Predictions of a model fitted to DFT for materials that may not exist

ML-DD-RSH-CAM gives dysprosium replacing germanium in Mg₂GeSiP₄ [I4̄] (remark: further charges may be stable; 4f levels left out) a (-1/0) charge transition level above the VBM of 0.54 eV.

ML-hybrid DFT (HSE06) predicts that Pb incorporated on the Bi sublattice (Pb_Bi) in Bi2Se3 [R-3m, no. 166] (remark: further charges may be stable) has a (-1/0) charge transition level above the VBM of 0.00 eV.

ML-hybrid DFT (HSE06) gives Mg incorporated on the Ga sublattice (Mg_Ga) in ordered In0.25Ga0.75P [P-43m, no. 215] (remark: further charges may be stable) a (-1/0) charge transition level above the VBM of 0.05 eV.

ML-r2SCAN with HSE06 band edges predicts that Fe incorporated on the Sb sublattice (Fe_Sb) in Sr3Ga3SbSi2O14 [P321, no. 150] (remark: further charges may be stable) has a (-1/0) charge transition level above the VBM of 2.33 eV.